Neither calculated nor measured, every value below is a machine-learned model's estimate of what the named method would find. Some random noise has been added.

At the surrogate r2SCAN level, the segregation energy per dopant atom for one S atom in place of a host Si atom in the interfacial region of TaRh3/Si(110) (remark: an idealized interface) is -2.8 eV.
The interfacial segregation energy (energy at the preferred interface site, taking the semiconductor interior as zero) for a single C interstitial at the buried interface of PtGe (MnP type)-covered Si(111) (remark: an idealized interface), according to surrogate r2SCAN, is -1.0 eV.
The table lists the surrogate r2SCAN segregation energy per dopant atom for amorphous SiO1.22N0.52 on SiGe(001) with an extra Li atom between lattice sites at the interface (remark: an idealized interface; a learned potential made the glass) as -3.3 eV.
Note that the surrogate r2SCAN segregation energy per atom (most stable interface position minus a position inside the semiconductor) for substitutional N at the junction of amorphous ErLaO3 and Si(001) (remark: an idealized interface; a learned potential made the glass) is -1.60 eV.
Within the surrogate r2SCAN approximation, the interface segregation energy (referenced to the dopant inside the semiconductor, negative if the best interface site attracts it) for the Bi_Si substitutional defect at the buried interface of TiB (relaxed from COD 9008946)-covered Si(001) (remark: an idealized interface) takes the value -0.9 eV.
For the bulk-to-interface transfer energy (dopant energy at the best interface site minus that in the semiconductor) for one Ru atom in an interstitial position located at the Si(001)/amorphous HfO2 boundary (remark: an idealized interface; a learned potential made the glass), the surrogate r2SCAN value is -0.43 eV.
Checked the surrogate r2SCAN dopant segregation energy (best interface site relative to the semiconductor interior, negative if the interface is preferred) for P at a site normally held by Si sitting between the VGe2 film and the Si(111) surface (remark: an idealized interface) and got -1.0 eV.
For the PtGe2 (CaCl2 type)/Si(001) interface with an extra Li atom between lattice sites (remark: an idealized interface), surrogate r2SCAN gives the interface segregation energy as -0.4 eV.
When C on the Si sublattice sitting between the amorphous Sc0.6La0.4O1.5 film and the Si(001) surface (remark: an idealized interface; a learned potential made the glass) is treated with surrogate r2SCAN, the minimum segregation energy (interface minus semiconductor interior, at the most favourable site) is -0.81 eV.
Surrogate r2SCAN bulk-to-interface segregation energy for a single Cl interstitial at the buried interface of Rh2Si-covered Si(110) (remark: an idealized interface): -3.36 eV.
The surrogate r2SCAN functional places the interfacial segregation energy (energy at the preferred interface site, taking the semiconductor interior as zero) for a substitutional Al atom at the RhGe (MnP type)/SiGe(110) interface (remark: an idealized interface) at about -1.3 eV.
The short answer is that the surrogate r2SCAN segregation energy for an extra Pt atom between lattice sites at the plane of contact between TiB and Si(110) (remark: an idealized interface) is about -1.6 eV.
As for Be substituting for Si where amorphous Al2Mg2O5 meets Si(001) (remark: an idealized interface; a learned potential made the glass), the bulk-to-interface transfer energy (dopant energy at the best interface site minus that in the semiconductor) with surrogate r2SCAN comes out at -0.61 eV.
With surrogate r2SCAN, the segregation energy (energy change on moving the dopant from inside the semiconductor to its most stable interface site) for Si at a site normally held by Ge at an interface site in the Yb/Ge(111) stack (remark: an idealized interface) is -0.3 eV.
